Estimates, from a fitted model

# ML-estimated band gap [eV]; ML-estimated high-frequency permittivity; ML-estimated volume per atom V₀ [Å³]; ML-estimated ΔH_f [eV/atom]
Rb9Bi13Se24, 0.81 11.0 31.9 -0.69
KMoSe4Tb2 (Cmcm, No. 63), 1.04 7.2 26.0 -1.62
KTbCdTe3, 1.76 6.7 34.2 -1.19
ordered LaI0.25Cl0.75O, 5.21 4.21 20.8 -3.44
TlNdSe1.94S0.06, 1.50 7.9 29.8 -1.52
ErPSe4, 1.89 6.5 26.1 -0.96
BeRbSbSe3, 1.84 5.8 28.2 -0.80
Cu2Zn0.38Cd0.62SnS4, 1.38 7.4 20.8 -0.55
GeTeS, 1.58 7.4 28.3 -0.26
K0.06Rb0.94Er2Cu3S5, 2.18 6.3 20.4 -1.43
Tl3SbSe3, 1.26 11.0 29.5 -0.35
Sn0.15Te0.13Pb0.85Se0.87, 0.12 26.6 29.2 -0.46
Cu2GeReO2, 1.39 7.8 13.34 -0.78
Ag2CaSiS4, 2.28 5.8 21.0 -0.98
Zn5.63LaSn0.37O8, 3.07 3.83 12.58 -2.10
Cd4CsGa5Se12, 2.28 5.9 27.0 -0.80
Mg2Ho3Nb3O14, 4.08 4.26 12.08 -3.36
YAs0.5P0.5O4, 6.51 3.14 12.39 -3.06
Tb0.4La0.6InO3, 3.77 4.13 14.02 -2.86
KBiBr2S6, 1.84 5.8 26.8 -0.50
CeBrO, 3.09 3.92 21.3 -3.29
P63 Fe(ClO3)3, 2.92 3.15 14.65 -0.32
Sn2SbS1.56Se0.44I3, 1.55 8.7 33.1 -0.40
Cd12Ge16.15Si0.85B8O58, 4.38 3.25 11.30 -2.02